Output of a DFT surrogate for possibly hypothetical materials (not first-principles results).

| Compound | Symmetry | Theory | Absorptive part of the interband relative permittivity at 1.25 eV |
|---|---|---|---|
| Sc4Pt3Co | Pmmm | ML-DFT (r2SCAN) | 16.9 |
| Ir1 Mg1 Y4 | F-43m, no. 216 | ML-DFT (r2SCAN) | 26.6 |
| Ge1 Mg6 Si5 | R3, no. 146 | ML-DFT (r2SCAN) | 14.3 |
| Au7 Pd1 Rh2 Sc12 Ti8 | P-3m1, no. 164 | ML-DFT (r2SCAN) | 33.7 |
| Au1 Mg6 Mn5 | Cmmm, no. 65 | ML-DFT (r2SCAN) | 31.1 |
| Mo1 V15 | Cmmm, no. 65 | ML-DFT (r2SCAN) | 20.8 |
| TbAg24Ge7Te32 | I-42m | ML-r²SCAN+rVV10 | 5.22 |
| Au7 La1 Pd5 | Imm2, no. 44 | ML-DFT (r2SCAN) | 28.1 |
| As1 Ba1 Sb1 Zn2 | I4mm, no. 107 | ML-DFT (r2SCAN) | 3.23 |
| SrCaCr2Ni4AsPd19 | R-3m | ML-DFT (r2SCAN) | 33.4 |
| MnMgIn3 | I-4m2 | ML-DFT (r2SCAN) | 48.1 |
| Ge2 Na14 Nb1 Se7 | P21/m, no. 11 | ML-DFT (r2SCAN) | 2.10 |
| Ag1 Al1 Ho2 | Pmma, no. 51 | ML-DFT (r2SCAN) | 25.7 |
| Ge1 Li1 Ru1 Ti1 | I-4m2, no. 119 | ML-DFT (r2SCAN) | 16.4 |
| Sc8CB3Te4 | Pnn2 | ML-DFT (r2SCAN) | 9.9 |
| TiCu3P2 | I4/mmm | ML-DFT (r2SCAN) | 25.4 |
| Ba16Cu4AgSn3 | Cm | ML-DFT (r2SCAN) | 18.8 |
| ZrSc3Al7Ni | P4 | ML-DFT (r2SCAN) | 29.2 |
| Ce4 Rh1 S1 Se2 | P2/m, no. 10 | ML-DFT (r2SCAN) | 12.9 |
| Ir5 Rh2 Sb15 Ta18 | Cm, no. 8 | ML-DFT (r2SCAN) | 24.8 |
| P2 Sb4 Sc13 Sn4 | Cmce, no. 64 | ML-DFT (r2SCAN) | 18.1 |
| Pd1 Ta1 V1 | Amm2, no. 38 | ML-DFT (r2SCAN) | 43.6 |
| Ag2 Zn1 Zr1 | Fm-3m, no. 225 | ML-DFT (r2SCAN) | 24.6 |
| Mg3 Rh3 Sc1 | R3m, no. 160 | ML-DFT (r2SCAN) | 25.6 |